Machine-learning estimates.

Calculations on R-3m CdCN2(01-12) on Fd-3m LiGa(110) with ML-r2SCAN+rVV10 yield a shortest film–substrate distance of 1.93 Å.
With ML-r2SCAN+rVV10, we obtain for PbF4(001) with a NbIr(101) overlayer a shortest film–substrate distance of 1.90 Å.
Calculations on tetragonal BaTiO3(100) with a GeS(100) overlayer with ML-r2SCAN+rVV10 yield a shortest film–substrate distance of 2.08 Å.
With ML-r2SCAN+rVV10, we obtain for ZnGeAs2(100) with a Ta(110) overlayer a shortest film–substrate distance of 2.52 Å.
With ML-r2SCAN+rVV10, we obtain for c-BN(110) with a Na2Se(111) overlayer a shortest film–substrate distance of 2.67 Å.
With ML-r2SCAN+rVV10, we obtain for Fm-3m HfC(100) on P63mc InN(0001)A a shortest film–substrate distance of 1.99 Å.
With ML-r2SCAN+rVV10, we obtain for ZrPtGe(100) with a TiPtSn(110) overlayer a shortest film–substrate distance of 2.60 Å.
With ML-r2SCAN+rVV10, we obtain for Fm-3m GeTe(100) on I-42m Zr3GeO8(001) a shortest film–substrate distance of 2.05 Å.
Calculations on Cu(111) with an Al4CO4(010) overlayer, coincidence cell 4 with ML-r2SCAN+rVV10 yield a shortest film–substrate distance of 1.95 Å.
With ML-r2SCAN+rVV10, we obtain for Mg2Sn(110) with an Ac(100) overlayer a shortest film–substrate distance of 3.29 Å.
With ML-r2SCAN+rVV10, we obtain for P63/mmc Re(10-10) on Pnma BaCO3(001) a shortest film–substrate distance of 2.14 Å.
Calculations on trigonal SiO2(10-10) with a Ca3PN(110) overlayer, coincidence cell 2 with ML-r2SCAN+rVV10 yield a shortest film–substrate distance of 1.70 Å.
Calculations on I4/mmm La2BiO2(103) on F-43m BAs(110) with ML-r2SCAN+rVV10 yield a shortest film–substrate distance of 1.53 Å.
With ML-r2SCAN+rVV10, we obtain for F-43m ZnTe(110) on Amm2 BaTiO3(100) a shortest film–substrate distance of 2.01 Å.
Calculations on TaAs(001) with a FeB(001) overlayer, coincidence cell 2 with ML-r2SCAN+rVV10 yield a shortest film–substrate distance of 2.19 Å.
Calculations on RbLaO2(0001) with a BaF2(111) overlayer with ML-r2SCAN+rVV10 yield a shortest film–substrate distance of 3.03 Å.